ML estimates.

With ML-DFT (r2SCAN), we obtain for La2Cr3Cu4Bi2P2N4 (Cmcm) a bulk modulus divided by modulus of rigidity of 1.83. With ML-DFT (r2SCAN), we obtain for ZnGa12Al6 (R-3) a bulk modulus divided by modulus of rigidity of 6.48. With ML-DFT (r2SCAN), we obtain for EuCu2Bi3 (Cmcm) a bulk modulus divided by modulus of rigidity of 2.62. With ML-DFT (r2SCAN), we obtain for GeNbO4 (Cc) a bulk modulus divided by modulus of rigidity of 2.12.